Approximate values: calculated results with some random noise added.

For the top of the highest hop in which the guest moves for vacancy-mediated Ti diffusion on the Ni sublattice in fluorite-type NiSi2 (remark: In r2SCAN the search met a form with two or more host atoms on other elements' sites, 1.3 eV under the path's top; The r2SCAN search in 96 sites also met a path whose top is at only about 2.2 eV), the approximate r2SCAN value is 2.5 eV.
Entry for vacancy-mediated Ga diffusion on the Si sublattice in diamond-cubic Si (neutral charge state, unpaired electrons: 1): approximate HSE06 top of the highest hop in which the guest moves = 0.15 eV.
[approximate r2SCAN] The top of the highest hop in which the guest moves for vacancy-mediated S diffusion on the O sublattice in rutile TiO2 (2+ charge state) is 0.6 eV.
Based on approximate HSE06, the top of the highest hop in which the guest moves for vacancy-mediated Ge diffusion on the Al sublattice in zinc-blende AlAs (2- charge state) is estimated at 2.1 eV.
For the top of the highest hop in which the guest moves for vacancy-mediated C diffusion on the O sublattice in rutile TiO2 (neutral charge state) (remark: The test that the top is a first-order saddle didn't settle), the approximate HSE06 value is about 1.10 eV.
The approximate r2SCAN data give the top of the highest hop in which the guest moves for vacancy-mediated Hf diffusion on the Ga sublattice in zinc-blende GaP (2- charge state) as about 0.81 eV.
Entry for Si migration by the vacancy mechanism in ZrN (Fm-3m, rock-salt, on Zr's site, paired with a vacancy of Zr) (remark: The lowest form has the vacancy as far from the guest as the definition allows, so they may repel, and be kept together only by the definition): approximate r2SCAN top of the highest hop in which the guest moves = 1.34 eV.
Result for vacancy-mediated Mg diffusion on the Ca sublattice in fluorite-type CaF2 (2- charge state), approximate HSE06 level, top of the highest hop in which the guest moves: 0.61 eV.
Next is vacancy-mediated C diffusion on the O sublattice in bixbyite Sc2O3 (neutral charge state), where approximate r2SCAN puts the top of the highest hop in which the guest moves at about 2.4 eV.
The approximate r2SCAN functional places the top of the highest hop in which the guest moves for vacancy-mediated Ge diffusion on the Ta sublattice in rock-salt TaC (remark: The lowest form has the vacancy as far from the guest as the definition allows, so they may repel, and be kept together only by the definition) at about 0.79 eV.
Note on vacancy-mediated Re diffusion on the Al sublattice in fcc Al (remark: The lowest form has the vacancy as far from the guest as the definition allows, so they may repel, and be kept together only by the definition): top of the highest hop in which the guest moves with approximate r2SCAN is 3.22 eV.
Entry for vacancy-mediated Ca diffusion on the In sublattice in zinc-blende InP (4- charge state) (remark: The guest and the vacancy have formal charges of one sign, so they may repel, and be kept together only by the definition): approximate r2SCAN top of the highest hop in which the guest moves = about 0.28 eV.
For vacancy-mediated Au diffusion on the W sublattice in bcc W, we find the approximate r2SCAN top of the highest hop in which the guest moves to be 0.79 eV.
